R-3m CaCN2(11-20) on Cmc21 K2S3(010) was studied in ML-r²SCAN+rVV10 with HSE06 band edges, where its valence offset (film less substrate) equals -0.45 eV.
A (0001) slab of Al15Mg8O32Ru (R-3m, No. 166) (from the bulk band edges) was studied in ML-DFT-HSE06, where its ionization potential equals 5.27 eV.
P6/mmm HfB2(0001) on R-3m MgB9N(0001) was studied in ML-r²SCAN+rVV10 (remark: this method failed a lab check), where its work of separation equals 5.05 J/m².
Sr_Ag in Ag2Ga4LiNaS8 (P2/c, No. 13) was studied in ML-DD-RSH-CAM (remark: further charges may be stable), where its transition level above valence band (+1/0) equals 3.13 eV.
Within ML-r²SCAN+rVV10, AgMnSb2Se6 (C2, No. 5) is found to have a predicted band gap of 0.00 eV.
Within ML-r²SCAN+U, O3ThV (R3c, No. 161) is found to have a bulk modulus of 168 GPa.
Within ML-r²SCAN with HSE06 band edges, the Cu2Sb/Si(111) interface (remark: this method failed a lab check) is found to have an electron barrier of 0.56 eV.
Within an ML model of a dielectric-dependent hybrid+SOC, the junction between BiYO3 and BaTiO3, coherently strained to (001)-oriented LaScO3 (remark: this method failed a lab check) is found to have a hole barrier from the first layer into the second of 0.73 eV.